Machine-learning estimates for real and hypothetical materials (not simulated directly):

non-crystalline Se₇₄Ge₁₄Te₁₂; ML-r2SCAN+rVV10 (remark: a learned potential made the glass); average bond length d_avg 2.423 angstrom
non-crystalline B₂O₃–P₂O₅–Al₂O₃ (43 mol% B₂O₃, 29 mol% P₂O₅, 28 mol% Al₂O₃); ML-r2SCAN+rVV10 (remark: a learned potential made the glass); average bond length d_avg 1.554 angstrom
non-crystalline B₂O₃-SiO₂-La₂O₃ (molar ratio 77.1:16.5:6.4); ML-r2SCAN+rVV10 (remark: a learned potential made the glass); average bond length d_avg 1.575 angstrom
non-crystalline S₅₄Ge₃₂Te₁₄; ML-r2SCAN+rVV10 (remark: a learned potential made the glass); average bond length d_avg 2.310 angstrom
non-crystalline H₅₃B₃₀O₁₂Si₅ (1.908 g/cm3); ML-r2SCAN+rVV10 (remark: a learned potential made the glass); average bond length d_avg 1.670 angstrom
non-crystalline Al₀.₇₇La₀.₁₇Hf₀.₀₆O₀.₄₈N₀.₇; ML-r2SCAN+rVV10 (remark: a learned potential made the glass); average bond length d_avg 2.047 angstrom
amorphous Te67Zn18Sn15 oxide; ML-r2SCAN+rVV10 (remark: a learned potential made the glass); average bond length d_avg 1.981 angstrom
non-crystalline La₇₉H₂₁ (1.960 g/cm3); ML-r2SCAN+rVV10 (remark: a learned potential made the glass); average bond length d_avg 2.975 angstrom